compound; space group; system; theory; remark; result
AgRuF7; P21/c; -; ML-r2SCAN+rVV10; -; energy of formation -1.77 eV per atom
cubic CuAu₂Ga; Fm3̄m, cubic; (110) surface plane; ML-RPBE; -; adsorption energy of COOH by RPBE 0.05 eV
monoclinic Ca₃Ga₂N₄; C2/c, monoclinic; Ca_Ga defect; ML-HSE; further charges may be stable; transition level above valence band (0/-1) 0.49 eV
TiBe2Al3Cu2O9; P63mc; -; ML-r²SCAN; -; predicted band gap 0.33 eV
Rb2ZnSnTe4; C2/c; carriers: holes; ML-HSE06 with spin-orbit coupling where it matters, averaged at 300 K, over all directions; -; mean hole mass in HSE06 0.67 mₑ
orthorhombic W₂C(010) on a cubic BeS(100) substrate; -; -; ML-r2SCAN+rVV10 with HSE06 band edges; this method failed a lab check; electron barrier 1.82 eV
PbTa2S4; R32; (01-12) surface; ML-r²SCAN; -; adsorption energy of Cl by r2SCAN -1.95 eV
orthorhombic ScGe₂(010) on a monoclinic In₂Si₂O₇(110) substrate; -; -; ML-r2SCAN+rVV10 with HSE06 band edges; this method failed a lab check; electron barrier 0.30 eV
rhombohedral Ca₃PbSe₄; R3̄m, rhombohedral; -; ML-HSE; -; predicted band gap 2.58 eV
SrZr2O5; P42/mnm; -; ML-r²SCAN; -; energy of formation -3.58 eV per atom
cubic Mg₂₄Ni₇PdO₃₂; Pm3̄m, cubic; -; ML-HSE; -; electronic permittivity 3.58
orthorhombic Ta₆Mo₅Pt; Immm, orthorhombic; (123) surface plane; ML-r²SCAN; -; work function 4.65 eV